A fitted model's guesses for real and hypothetical materials (not first-principles results).

Crystal, Space group, Method, Electron work function [eV]
(110) Ba₇Nb₁₄Te₂Pd₂₀ surface, I4̄m2, ML-DFT (r2SCAN), 3.2